Machine-learning estimates, not calculations

Task: estimate the ML-HSE06 result for the Li interstitial and substitutional Ba on the Si site on neighbouring sites in α-quartz SiO2.
Answer: binding energy, neutral complex from neutral partners 7.04 eV

Q: What does surrogate HSE06 give for a single Mo atom replacing Ga immediately neighbouring a single H interstitial in beta-Ga2O3?
A: The complex binding energy with E_F at the conduction band's bottom is 0.1 eV.

Task: estimate the ML-HSE06 result for an extra, interstitial nitrogen atom beside chlorine in place of one oxygen atom in zircon-type HfSiO4.
Answer: binding energy (positive if they attract) (Fermi level at the valence band's top) -0.99 eV

Task: estimate the estimated HSE06 result for Al on Si's site next to interstitial K in β-Si3N4.
Answer: energy released by the reaction Al_Si(0) + K_i(+1) → Al_Si–K_i(+1) 0.28 eV

Task: estimate the ML-estimated HSE06 result for the Ge monovacancy in the first coordination shell of Ca occupying one Ge site in rutile GeO2.
Answer: binding energy (positive if they attract) (between neutral defects) 2.66 eV

Task: estimate the ML-predicted HSE06 result for a nearest-neighbor pair of F in place of one O atom and Be substituting for In in InGaZnO4 [P2/m] (an ordered alloy).
Answer: binding energy (positive if they attract) (Be_In(0) + F_O(+1) → Be_In–F_O(+1)) 0.42 eV

Q: What does estimated HSE06 give for Zr substituting for Al next to substitutional Cl on the N site in wurtzite AlN [P63mc]?
A: The binding energy of the +3 complex is -1.13 eV.

Task: estimate the ML-predicted HSE06 result for an interstitial Na atom directly beside one N atom in place of a host O atom in bixbyite In2O3 [Ia-3].
Answer: pair binding energy for a Fermi level at the host's own trapped hole's level -2.08 eV

Q: What does ML-estimated HSE06 give for the Na_Hf-Y_Hf complex in m-HfO2?
A: The fixed-charge binding energy (q = +1) is 0.65 eV.

Q: What does surrogate HSE06 give for Te on the O site paired with a K interstitial in theta-Al2O3 [C2/m]?
A: The binding energy evaluated at the conduction band's bottom is 0.86 eV.

Task: estimate the ML-HSE06 result for the Co_i-Li_i complex in tetragonal SrTiO3 [I4/mcm].
Answer: complex binding energy for total charge +1 0.01 eV

Task: estimate the ML-HSE06 result for Hf at a Cd site paired with P at a Te site in zinc-blende CdTe [F-43m].
Answer: binding energy (positive if they attract) (Hf_Cd(+2) + P_Te(-1) → Hf_Cd–P_Te(+1)) 0.84 eV